{"formula": "monoclinic Ca2GaSnN3", "sg": "P2_1/c, No. 14", "xc": "ML-r²SCAN", "hole mass [m_e]": 1.0}
{"formula": "CaMgO2", "sg": "Cmc21", "xc": "ML-r²SCAN", "hole mass [m_e]": 2.4}
{"formula": "tetragonal Cr3P2SeI6Cl15", "sg": "P-42_1m, No. 113", "xc": "ML-r2SCAN+rVV10", "hole mass [m_e]": 10}
{"formula": "monoclinic Cs3BiF6", "sg": "P2_1/c, No. 14", "xc": "ML-r²SCAN", "hole mass [m_e]": 4}
{"formula": "La16Sc7AlCr8Se48", "sg": "R-3m", "xc": "ML-r2SCAN, without spin-orbit coupling, averaged at 300 K, over all directions", "mean hole mass [mₑ]": 1.3}
{"formula": "monoclinic Na4TeP2Se7", "sg": "Cm, No. 8", "xc": "ML-r2SCAN+rVV10, averaged at 300 K", "mean hole mass [mₑ]": 1.4}
{"formula": "monoclinic Rb4CuAuAs2", "sg": "C2/m, No. 12", "xc": "ML-r2SCAN+rVV10", "hole mass [m_e]": 2.5}
{"formula": "triclinic RbZr4AsSe3S7", "sg": "P-1, No. 2", "xc": "ML-r²SCAN", "hole mass [m_e]": 1.6}
{"formula": "AgTaMoO6", "sg": "P-31c", "xc": "ML-r²SCAN", "hole mass [m_e]": 1.1}
{"formula": "Mn5Ge2I8Br4", "sg": "P1", "xc": "ML-r2SCAN+U", "hole mass [m_e]": 1.4}
{"formula": "trigonal AcBiWO6", "sg": "P-31c, No. 163", "xc": "ML-r²SCAN", "hole mass [m_e]": 0.9}
{"formula": "monoclinic Lu3PO3", "sg": "C2/m, No. 12", "xc": "ML-r²SCAN", "hole mass [m_e]": 0.4}
{"formula": "triclinic Ba2CaGeMo2O12", "sg": "P-1, No. 2", "xc": "ML-r²SCAN", "hole mass [m_e]": 11}
{"formula": "triclinic C10H10S8", "sg": "P-1, No. 2", "xc": "ML-r2SCAN+rVV10", "hole mass [m_e]": 4}
{"formula": "Li2CaV4O12", "sg": "P21/c", "xc": "ML-r²SCAN", "hole mass [m_e]": 11}
{"formula": "trigonal K6GaSe2S3", "sg": "P3m1, No. 156", "xc": "ML-r2SCAN, averaged at 300 K, over all directions", "mean hole mass [mₑ]": 6}
{"formula": "LaGd15Cu16O48", "sg": "R32", "xc": "ML-r2SCAN+U", "hole mass [m_e]": 2.3}
{"formula": "Ba2LuPaO6", "sg": "Fm-3m", "xc": "ML-r²SCAN", "hole mass [m_e]": 1.3}
{"formula": "orthorhombic gallium(III) sulfide (Ga2S3)", "sg": "Cmcm, No. 63", "xc": "ML-r²SCAN", "hole mass [m_e]": 1.0}
{"formula": "monoclinic CsSrAsTe3", "sg": "P2_1/c, No. 14", "xc": "ML-r2SCAN+rVV10", "hole mass [m_e]": 1.8}
{"formula": "monoclinic MgHg(SeO4)2", "sg": "C2/m, No. 12", "xc": "ML-r²SCAN", "hole mass [m_e]": 2.3}
{"formula": "rhombohedral TlMn(BO3)2", "sg": "R-3, No. 148", "xc": "ML-r2SCAN+U", "hole mass [m_e]": 1.9}
{"formula": "trigonal ordered Mg0.2Zn0.8Se", "sg": "P3m1, No. 156", "xc": "ML-HSE06 with spin-orbit coupling where it matters, averaged at 300 K, over all directions", "mean hole mass in HSE06 [mₑ]": 1.0}
{"formula": "rhombohedral MgReF6", "sg": "R-3, No. 148", "xc": "ML-r²SCAN", "hole mass [m_e]": 16}